Machine-learning estimates, not calculations

Within ML-estimated r2SCAN+rVV10, P-3m1 HfTe2(0001) on P63/mmc Al5C3N(0001) (remark: this method failed a lab check: work of separation) is found to have an interfacial work of separation of 0.4 J m⁻².